# ML estimates for known or invented materials (not first-principles results)

With ML-r2SCAN meta-GGA, we obtain for Tl3Cu on amorphous ZrO2 (remark: a learned potential made the glass; this method failed a lab check) a Φ$_m$,eff of 3.9 eV.
With ML-HSE06+SOC, we obtain for the junction between In$_{0.25}$Al$_{0.0625}$Ga$_{0.6875}$Sb and AlAs$_{0.5625}$P$_{0.4375}$, strained to AlSb (001) (remark: this method failed a lab check) a CBM of AlAs$_{0.5625}$P$_{0.4375}$ relative to In$_{0.25}$Al$_{0.0625}$Ga$_{0.6875}$Sb of -0.3 eV.
Calculations on a H interstitial in barium calcium tungsten oxide (I4/m) (at the allowed chemical potentials that minimize its formation energy) with ML-r2SCAN with HSE06 band edges (remark: further charges may be stable) yield a defect formation energy E^f for a mid-gap Fermi level of 0.4 eV.
With ML-DFT (PBEsol), we obtain for Hf$_9$Si$_8$O$_2$ (R-3m) a rigidity modulus of 93 GPa.
With ML-r2SCAN with HSE06 band edges, we obtain for Nb$_4$N$_5$ in contact with AlGaAs$_2$(001) (remark: this method failed a lab check) a Schottky barrier to the conduction band of 1.1 eV.
Calculations on ScBi$_6$Ag$_2$ (P-3m1) with ML-r2SCAN+D4 yield an estimated energy band gap of 0.0 eV.
Calculations on Zr$_2$Cu in contact with O-terminated diamond(001) with ML-r2SCAN with HSE06 band edges (remark: this method failed a lab check) yield a Schottky barrier to the conduction band of 3.2 eV.
Calculations on Cu-site Mg in Cu$_2$HfTe$_3$ (C2/m) with ML-r2SCAN with HSE06 band edges (remark: further charges may be stable) yield a (+/0) thermodynamic transition level above the valence band edge of 0.4 eV.
With an ML model of a dielectric-dependent hybrid+SOC, we obtain for the junction between SrHfO$_3$ and Ba$_{0.5}$Pb$_{0.5}$SnO$_3$, strained to LaScO$_3$ (001) (remark: this method failed a lab check) a VBM of SrHfO$_3$ relative to Ba$_{0.5}$Pb$_{0.5}$SnO$_3$ of -0.5 eV.
Calculations on LaBe$_7$Al$_{17}$C$_{17}$ (P-4m2) with ML-HSE06 hybrid DFT yield an estimated energy band gap of 1.0 eV.
Calculations on the (11-3) face of CsLi$_2$(OH)$_3$ (P2$_1$/m) (from the bulk band edges) with ML-HSE06 hybrid DFT yield an IP of 5.8 eV.
With ML-HSE06+SOC, we obtain for Hg0.6875Mg0.3125S/CdSe on AlP(001) (remark: this method failed a lab check) a CBM of CdSe relative to Hg$_{0.6875}$Mg$_{0.3125}$S of 0.3 eV.
With ML-r2SCAN meta-GGA, we obtain for the (130) face of SiCoZn (Cmcm) a specific surface energy of 1.3 J/m^2.
With ML-r2SCAN+rVV10, we obtain for Y2TlGa2S (C2221) a formation energy from the elements of -1.1 eV per atom.
Calculations on the (111) face of strontium hexafluorogermanate (Cmme) (from the bulk band edges) with ML-r2SCAN meta-GGA yield an IP of 9.8 eV.
Calculations on Ca$_7$Ba$_2$N$_6$ (C2/m) with ML-HSE06 hybrid DFT yield an estimated energy band gap of 1.6 eV.